Neural-network predictions for real and hypothetical materials (not calculations)

ML-r²SCAN+D3 run on Ga–Al–Ge glass (62 at.% Ga, 7 at.% Al and 31 at.% Ge) (remark: a learned potential made the glass) finished: per-atom formation energy = -0.4 eV per atom
ML-r²SCAN+rVV10 with HSE06 band edges run on monolayer Bi2Te3 on Re(10-10) (remark: this method failed a lab check) finished: Schottky barrier height for electrons = -0.5 eV
ML-r²SCAN+rVV10 run on amorphous Si-La-O-N (cation ratio Si:La = 66:34, N/(N+O) = 0.06) (remark: a learned potential made the glass) finished: modulus of elasticity in tension = 77 GPa
ML-r2SCAN run on Zr9SnIn2 intermetallic [P4/mmm, tetragonal] finished: estimated bandgap = 0.0 eV
ML-r²SCAN+rVV10 with HSE06 band edges run on single-layer lead iodide supported on tantalum nitride (110) (remark: this method failed a lab check) finished: Schottky barrier height for electrons = 1.0 eV
ML-r²SCAN+rVV10 run on Pmc21 AlInN2(100) [wurtzite (11-20)] on Pnma Co2Si(101), fit 4 (remark: this method failed a lab check) finished: work of separation W_sep = 2.9 J m⁻²
ML-r²SCAN+rVV10 with HSE06 band edges run on sodium(110) on a K-terminated potassium magnesium fluoride (001) (cubic perovskite structure) substrate finished: Schottky barrier height for electrons = 2.7 eV
ML-r2SCAN run on Th4P3S [R-3m] finished: resistivity ρ at 300 K = 19 uOhm cm
ML-r2SCAN run on Hf4YN4 [I4/m] finished: bulk elastic modulus = 217 GPa
ML-r²SCAN+rVV10 with HSE06 band edges run on lanthanum vanadate (011) (P21/c) covered by niobium monoboride (010) (Cmcm) (remark: this method failed a lab check) finished: Schottky barrier height for electrons = 0.7 eV
ML-r²SCAN+rVV10 run on monolayer BiOCl on Al(110) finished: unrelaxed W_sep = 0.3 J m⁻²
ML-r²SCAN+rVV10 with HSE06 band edges run on gadolinium orthogallate (110) (Pnma)/tungsten diselenide (0001) (P63/mmc) heterojunction (remark: 4f levels left out) finished: valence band offset (GdGaO3 relative to WSe2) = -2.4 eV
ML-r2SCAN run on amorphous Zn65Ga16W10In9 oxide (remark: a learned potential made the glass) finished: εs = 14
ML-r²SCAN with HSE06 band edges run on β-Ga2O3(001) contacted by lanthanum monosulfide (remark: this method failed a lab check) finished: Schottky barrier height for electrons = 0.0 eV
ML-r²SCAN+rVV10 run on erbium antimonide (100) (Fm-3m)/AlGaAs2(100) (P-4m2) [zincblende (110)] junction (remark: this method failed a lab check) finished: work of separation W_sep = 0.6 J m⁻²
ML-r²SCAN+rVV10 run on single-layer germanium selenide supported on titanium(0001) finished: unrelaxed W_sep = 5.0 J m⁻²
ML-r2SCAN run on Sr8Si4TeSe5S10 [P1] finished: shear modulus = 20 GPa
ML-r2SCAN run on amorphous Si75Al19B6 oxynitride with 49% N (remark: a learned potential made the glass) finished: εs = 6.7
ML-r2SCAN run on yttrium scandium arsenide YScAs2 [R-3m, rhombohedral] finished: shear modulus = 58 GPa
ML-r2SCAN run on Ti6ZnAl2 intermetallic [C2/m, monoclinic] finished: shear modulus = 59 GPa
ML-r2SCAN run on cadmium sulfide (0001) contacted by magnesium finished: interface energy = -1.8 J m⁻²
ML-r2SCAN run on CdCr2S4 [Fd-3m], at 300 K finished: lattice thermal conductivity without isotope scattering = 14 W/mK
ML-HSE06 run on amorphous Ge–Si–As–S (6 at.% Ge, 6 at.% Si, 59 at.% As and 29 at.% S) (remark: a learned potential made the glass) finished: estimated Eg (without band tails) = 2.0 eV
ML-HSE06+SOC run on interface of HgxCd1−xTe (x = 0.375) with ZnxCd1−xTe (x = 0.4375) grown on CdTe(001) (remark: this method failed a lab check) finished: conduction band offset (Zn0.4375Cd0.5625Te relative to Hg0.375Cd0.625Te) = 0.6 eV